Estimated by a model fitted to DFT

Formula  Theory  Remark  Interfacial work of separation [J/m2]
TiAl₃ (101) [I4/mmm] deposited on RaF₂ (111) [Fm3̄m]  surrogate r2SCAN+rVV10  this method failed a lab check: work of separation  0.9
Y₅Si₃ (0001) [P6₃/mcm] deposited on Os (0001) [P6₃/mmc]  surrogate r2SCAN+rVV10  -  3.8
SrPd₂ (111) [Fd3̄m] deposited on Ba₂PbO₄ (110) [I4/mmm]  surrogate r2SCAN+rVV10  this method failed a lab check: work of separation  1.7
Hf₃AlN (001) [Cmcm] deposited on PbTiO₃ (100) [P4mm]  surrogate r2SCAN+rVV10  this method failed a lab check: work of separation  2.8
Pnma YCuS2(100) on I4/mmm BaO2(001)  surrogate r2SCAN+rVV10  -  0.6
Ti₂AlN (0001) [P6₃/mmc] deposited on NiAl (111) [Pm3̄m]  surrogate r2SCAN+rVV10  -  4.5
I4/mcm Ba3SiO5(110) on C2/c LaNbO4(010)  surrogate r2SCAN+rVV10  -  1.5
I4/mmm In(110) on Pm-3m KZnF3(100)  surrogate r2SCAN+rVV10  this method failed a lab check: work of separation  0.5
LaCu₂ (101̄1) [P6/mmm] deposited on ThP (100) [Fm3̄m]  surrogate r2SCAN+rVV10  -  1.6
Cd (0001) bonded to LaAlO₃ (101̄4)  surrogate r2SCAN+rVV10  this method failed a lab check: a work of adhesion's change between two substrates  0.6
Ir₂P (110) [Fm3̄m] deposited on AlAs (100) [F4̄3m]  surrogate r2SCAN+rVV10  this method failed a lab check: work of separation  2.8
BiTaO₄ (110) [Pnna] deposited on GaN (101̄0) [P6₃mc]  surrogate r2SCAN+rVV10  -  1.5